{"formula": "CuAu(101)/ZnWO4(010) (wolframite type) stack", "xc": "ML-r2SCAN+rVV10", "remark": "this method failed a lab check", "reversible work per unit area to separate the interface into two free surfaces [J/m^2]": 0.71}